Estimates, from a fitted model

Example 2.3. hexagonal YPtSn intermetallic [P-62m] has an ML-estimated lattice constant c of 3.808 Å.